Neither calculated nor measured, every value below is a machine-learned model's estimate of what the named method would find. Some random noise has been added.

Using ML-HSE, we find that the association energy (energy released on pairing) for neutral pair from neutral constituents for a vacancy of Te next to interstitial Mn in zinc-blende CdTe (F-43m) is 2.00 eV.
[ML-HSE] The binding energy of the complex (isolated defects minus complex) for neutral pair from neutral constituents for Cl_O–Nbᵢ in cubic In₂O₃ is -1.2 eV.
The value we adopt for the ML-HSE E_bind (neutral defects, energy cost of separating the pair) of Bi on Al's site next to S on N's site in wurtzite AlN (P63mc) is 0.2 eV.
For the binding energy (positive = bound) for neutral defects of a pair made of manganese in an interstitial position and a bromine substitutional on oxygen in alpha-Al2O3 (R-3c, rhombohedral), ML-HSE yields -0.91 eV.
At the ML-HSE level, the binding energy (positive if they attract) (between neutral defects) for the Pd–As complex (Pd_{i}–As_{O}) in hafnium zirconium oxide HfZrO4 (No. 7, ordered alloy) is 3.7 eV.
The ML-HSE functional places the binding energy (positive if they attract) (between neutral defects) for interstitial Co next to interstitial N in wurtzite BeO (P63mc) at 5.9 eV.
For a Re atom occupying a Ga lattice site next to an interstitial Al atom (Re_Ga–Al_i) in wurtzite gallium nitride (#186), ML-HSE gives the Eb (neutral pair from neutral constituents, positive means attraction) as about 0.21 eV.
Property: E_bind (energy cost of separating the pair) for neutral defects; system: the Cl–As complex (Cl_i–As_N) in 2H-AlN; ML-HSE value: about 0.45 eV.
In the ML-HSE description of the (Mg_Zn + S_Te) complex in ZnTe (F4̄3m, cubic), the association energy for neutral pair from neutral constituents (positive means attraction) is 0.8 eV.
When the Pt_Hf–Ag_i center in zircon-type hafnium(IV) silicate is treated with ML-HSE, the complex binding energy (neutral pair from neutral constituents, positive = bound) is about 6.4 eV.
The entry for La_Ga-La_Ga in zinc-blende GaSb (F-43m) records the ML-HSE Eb for neutral pair from neutral constituents (energy released on pairing) as 1.46 eV.
The value we adopt for the ML-HSE complex binding energy (positive if bound) for neutral pair from neutral constituents of a complex of a W atom occupying an Al lattice site and an interstitial Ti atom in wurtzite aluminium nitride is 1.15 eV.
What does ML-HSE give for the pairing energy (neutral defects, positive = bound) of a pair made of an interstitial Zr atom and an interstitial Al atom in zinc-blende GaAs (F-43m, cubic)? 0.6 eV.
Estimated pair stabilization energy (energy saved by combining two neutral defects into a neutral complex) for an adsorbed zirconium atom with the selenium-on-S substitution as its nearest neighbour in monolayer MoS$_2$ (ML-HSE): 0.6 eV.
The binding energy (neutral defects, energy released on pairing) obtained with ML-HSE for a Sn vacancy defect paired with Br at the O position in rutile tin(IV) oxide (P4₂/mnm, #136) is 6.65 eV.
For the bismuth-on-S substitution and an extra iron atom on the monolayer side by side in monolayer MoS$_2$, we find the ML-HSE neutral-pair binding energy (positive when the pair is more stable than its separate neutral parts) to be 1.58 eV.
Next is a Cr–Mg defect pair (Cr_Si–Mg_Zr) in O4SiZr (I41/amd), where ML-HSE puts the binding energy (positive if they attract) (between neutral defects) at 2.7 eV.
As for a vacancy of O next to B on Ti's site in rutile TiO2 (P42/mnm), the pair binding energy for neutral defects (energy released on pairing) with ML-HSE comes out at 3.0 eV.
